Surrogate-model predictions

P_Si-B_Si in ZrSiO4 (I4_1/amd) was studied in estimated HSE06 (remark: shallow levels aren't counted), where its transition level above valence band (+1/0) equals 0.86 eV.
Within ML-predicted r2SCAN, Ni_i diffusion in 3C-SiC (singly positive) is found to have a migration barrier of 1.85 eV.
Within estimated HSE06, Si_Hf-Lu_Hf in ferroelectric orthorhombic HfO2 (remark: shallow levels aren't counted) is found to have a transition level above valence band (-2/-3) of 5.21 eV.
Within ML-HSE06, Li_Si-C_O in low quartz (SiO2) (remark: shallow levels aren't counted) is found to have a transition level above valence band (-1/-3) of 6.3 eV.
Mo on C's site next to Sn on C's site in C (Fd-3m) was studied in ML-estimated HSE06 (remark: shallow levels aren't counted), where its transition level above valence band (+1/0) equals 3.06 eV.
Within estimated HSE06, Cu_i-Ti_Al in α-Al2O3 is found to have a binding energy (positive if they attract) (between neutral defects) of 2.78 eV.
Ta_i diffusion in hexagonal La2O3 (doubly positive) was studied in ML-predicted r2SCAN, where its migration barrier equals 1.76 eV.
Mg on Ga's site next to Na on Ga's site in beta-Ga2O3 (C2/m) was studied in ML-estimated HSE06, where its binding energy (positive if they attract) (Mg_Ga(-1) + Na_Ga(-1) → Mg_Ga–Na_Ga(-2)) equals -0.15 eV.